Neural-network predictions for real and hypothetical materials (not calculations).

Crystal	Symmetry	Case	Method	Remark	Result
VZnPt2	I4/mmm	-	ML-DFT (r2SCAN)	-	bulk modulus 207 GPa
amorphous Mn72P28	-	-	ML-DFT (r2SCAN)	a learned potential made the glass	formation energy -0.23 eV/atom
YInWO6	P2/c	-	ML-DFT (r2SCAN)	-	formation energy -2.69 eV/atom
Si16.2La10.9Zr8.1O64.9 glass	-	-	ML-r2SCAN+rVV10	a learned potential made the glass	formation energy -3.41 eV/atom
Cu3InO3	Pnna	Ni on Cu's site, in the growth that favours it most	ML-r2SCAN with HSE06 band edges	further charges may be stable	formation energy with Fermi level in mid gap 0.91 eV
La2TiO4(CN2)	P21/c	-	ML-DFT (r2SCAN)	without LO-TO splitting	highest zone-center phonon frequency 2120 cm-1
calcium pentafluoroaluminate	C2/c	-	ML-DFT (r2SCAN)	-	static dielectric constant 5.57
Sc3RuC4/6H-SiC(000-1) Schottky junction	-	-	ML-DFT (r2SCAN)	-	interface energy 1.51 J/m²
MnFe(PO4)2	Pmc21	(100) surface plane	ML-r2SCAN+U	-	surface energy 0.68 J/m2
amorphous Si80Fe20 oxynitride with 63% N	-	-	ML-r2SCAN+rVV10	a learned potential made the glass	formation energy -1.57 eV/atom
CaMg2/GaN(0001) Schottky junction	-	-	ML-r2SCAN with HSE06 band edges	this method failed a lab check	electron barrier 0.74 eV
ScZn/β-Ga2O3(100) Schottky junction	-	-	ML-DFT (r2SCAN)	-	interface energy -4.29 J/m²
single-layer BiOCl supported on Pt3Sn(111)	-	-	ML-r2SCAN+rVV10	-	unrelaxed work of separation 0.34 J/m²
gallium-arsenic-tellurium glass (10 at.% Ga, 9 at.% As and 81 at.% Te)	-	-	ML-r2SCAN with HSE06's shift	a learned potential made the glass; this method failed a lab check	predicted Tauc gap 0.62 eV
a-In0.9Nb0.1O1.6/single-layer WSe2	-	-	ML-r2SCAN with hybrid band edges	a learned potential made the glass; this method failed a lab check	electron barrier -1.31 eV
ordered La2Se1.5S1.5	Cmc21	-	ML-HSEsol	-	predicted band gap 1.99 eV